According to ML-HSE06+SOC, the In$_{0.125}$Ga$_{0.875}$N/In$_{0.125}$Al$_{0.875}$N heterojunction, coherently strained to (0001)-oriented AlN (remark: this method failed a lab check) has a hole barrier from the first layer into the second of 0.71 eV.
According to ML-HSE06+SOC, the Al$_{0.5}$Ga$_{0.5}$Sb/In$_{0.375}$Al$_{0.625}$As$_{0.5}$Sb$_{0.5}$ heterojunction, coherently strained to (001)-oriented In$_{0.375}$Ga$_{0.625}$Sb (remark: this method failed a lab check) has a hole barrier from the first layer into the second of 0.22 eV.